Q: What does ML-r2SCAN meta-GGA give for InSe3 in #1?
A: The predicted energy band gap is 1.06 eV.